# Values estimated by a neural network for real and hypothetical materials

trigonal HgMnUO$_6$ (P312) was studied in ML-r2SCAN+U, where its lead of parallel spins over the best other order equals -1 meV per magnetic atom. orthorhombic La$_3$P$_2$Se (Immm) was studied in ML-r2SCAN+rVV10, where its resistivity times mean free path along worst axis equals 27.7 ×10⁻¹⁶ Ω m². Within ML-DFT-r2SCAN, rhombohedral MgZr$_{12}$C$_8$O$_8$ (R-3m) is found to have a mean sound speed of 4.44 km/s. TeCaNi4Ge2 (P-6m2) was studied in ML-DFT-r2SCAN, where its absorption of a small sphere in water (700 to 1350 nm) equals 6.72 μm²/μm³. orthorhombic Pr$_3$WO$_7$ (C222$_1$) was studied in ML-r2SCAN and HSE06, where its elastic constant (C66) equals 63.2 GPa. monoclinic Ba$_3$LaAlTiO$_8$ (Pc) was studied in ML-GW (G₀W₀@r2SCAN), where its estimated band gap with spin-orbit coupling equals 5.96 eV. Within ML-DFT-r2SCAN, orthorhombic Ba$_6$Eu$_2$Ag$_{13}$Sn$_3$Ir$_{12}$ (Pmm2) is found to have an elastic constant (C66) of 30.6 GPa. RbDyS2 (R-3m) was studied in ML-r2SCAN+rVV10, where its highest phonon frequency equals 299 cm-1. Within ML-DFT-r2SCAN, a neutral missing Fe atom ($\mathrm{Va_{Fe}}$) in rhombohedral Fe$_2$VRu (R3m) is found to have a change of the net moment by a vacancy of -2.431 μB. orthorhombic BaV$_2$O$_5$ (Pmmn) was studied in ML-r2SCAN+U, where its Debye temperature equals 396 K. trigonal beryllium iodide (P-3m1) was studied in ML-r2SCAN+rVV10, where its density equals 4.60 g/cm³. rhombohedral CuIn$_4$SbS$_8$ (R3m) was studied in ML-DFT-r2SCAN, where its elastic constant (C33) equals 112 GPa.